Estimated by a model fitted to DFT

4H-SiC, complex of a single Cl atom replacing C and Al on the Si sublattice at nearest-neighbour separation
functional: ML-predicted HSE06
neutral binding energy: 3.68 eV

zinc-blende CdTe, Si in place of one Cd atom beside Al substituting for Cd
functional: ML-estimated HSE06
binding energy for Al_Cd(+1) + Si_Cd(+2) → Al_Cd–Si_Cd(+3): -0.41 eV

diamond-cubic Ge (Fd-3m), nearest-neighbor pair of a copper interstitial and chlorine on the germanium site
functional: surrogate HSE06
binding energy for E_F pinned at the conduction band's bottom: 1.08 eV

zinc-blende AlAs (F-43m), gallium on the aluminum site paired with lutetium substituting for aluminum
functional: estimated HSE06
energy gain upon Ga_Al(0) + Lu_Al(0) → Ga_Al–Lu_Al(0): 0.02 eV

monoclinic HfO2 (P21/c), F on O's site next to K on Hf's site
functional: ML-predicted HSE06
binding energy of the pair in charge state +2: 0.43 eV

tetragonal SrTiO3, Sn on Sr's site next to a vacancy of O
functional: ML-estimated HSE06
neutral-state association energy: 0.23 eV

InGaZnO4 (P2/m), Be_In-Ge_Zn complex, an ordered alloy
functional: surrogate HSE06
charge-conserving binding energy for Be_In(-1) + Ge_Zn(+2) → Be_In–Ge_Zn(+1): 0.73 eV

diamond cubic Si, complex of Sb replacing a Si atom and Sr in place of one Si atom
functional: surrogate HSE06
pair binding energy at total charge -1: 0.96 eV